Estimates from a network trained on simulations for possibly hypothetical materials:

[ML-r²SCAN with HSE06 band edges] Pt3Zn/GaAs(110) contact (remark: this method failed a lab check): electron barrier = 0.65 eV
[ML-r²SCAN with HSE06 band edges] ScAu on BAs(110) (remark: this method failed a lab check): electron barrier = 1.44 eV
[ML-r²SCAN with HSE06 band edges] ScGa/AlGaAs2(110) contact (remark: this method failed a lab check): electron barrier = 0.64 eV
[ML-r²SCAN with HSE06 band edges] MoAl5/Si(100) contact (remark: this method failed a lab check): electron barrier = 0.46 eV
[ML-r²SCAN with HSE06 band edges] RhGe/CdS(0001) contact (remark: this method failed a lab check): electron barrier = 0.33 eV
[ML-r²SCAN with HSE06 band edges] PtIn2 on β-Ga2O3(100) (remark: this method failed a lab check): electron barrier = 0.48 eV
[ML-r²SCAN with HSE06 band edges] ZrC/ZnS(001) contact (remark: this method failed a lab check): electron barrier = 0.85 eV
[ML-r²SCAN with HSE06 band edges] TiCu2Al/InAlP2(001) contact (remark: this method failed a lab check): electron barrier = 0.91 eV
[ML-r²SCAN with HSE06 band edges] ScRe2/diamond(100) contact (remark: this method failed a lab check): electron barrier = 3.92 eV
[ML-r²SCAN with HSE06 band edges] RhTe2/ZnO(10-10) contact (remark: this method failed a lab check): electron barrier = 0.67 eV
[ML-r²SCAN with HSE06 band edges] Zr3Fe/AlGaN2(0001) contact (remark: this method failed a lab check): electron barrier = 0.98 eV
[ML-r²SCAN with HSE06 band edges] Zr/α-Ga2O3(0001) contact (remark: this method failed a lab check): electron barrier = 0.01 eV